# Output of a DFT surrogate for materials that may not exist (not simulated directly)

C8H4Cl2PtN2S4 [C2/m] was studied in ML-hybrid DFT (HSE06), where its estimated band gap Eg equals 1.59 eV. the lithium cadmium oxide Li2Cd3O4 [R-3m] was studied in ML-hybrid DFT (HSE06), where its estimated band gap Eg equals 1.85 eV. Mg4Ni2Sn3Te4O24 [P-1] was studied in ML-HSEsol, where its estimated band gap Eg equals 3.48 eV. Within ML-hybrid DFT (HSE06), BaRu(BO3)2 [R-3c] is found to have an estimated band gap Eg of 1.90 eV.